# Estimates from a network trained on simulations

Calculations on AlSbSe$_{4}$ (No. 23) with ML-r2SCAN and r2SCAN+rVV10 yield an ionic permittivity of 2.31.

With ML-r2SCAN meta-GGA, we obtain for MgSb$_{2}$S$_{4}$ (No. 227) an ionic permittivity of 37.7.

Calculations on LiAlP$_{4}$O$_{12}$ (No. 60) with ML-r2SCAN meta-GGA yield an ionic permittivity of 2.56.

With ML-r2SCAN+U and HSE06, we obtain for SrGe$_{4}$O$_{8}$ (No. 2) an ionic permittivity of 8.5.

Calculations on Tl$_{2}$ZnSnSb$_{4}$Te$_{2}$Se$_{4}$ (No. 2) with ML-r2SCAN meta-GGA yield an ionic permittivity of 41.1.

Calculations on BaMo(PO$_{4}$)$_{2}$ (No. 2) with ML-r2SCAN+U and HSE06 yield an ionic permittivity of 7.8.

With ML-r2SCAN meta-GGA, we obtain for Sr$_{3}$ZnSi$_{12}$As$_{6}$P$_{2}$ (No. 1) an ionic permittivity of 4.6.

With ML-r2SCAN meta-GGA, we obtain for Mg$_{3}$Al$_{2}$SeS$_{5}$ (No. 146) an ionic permittivity of 2.61.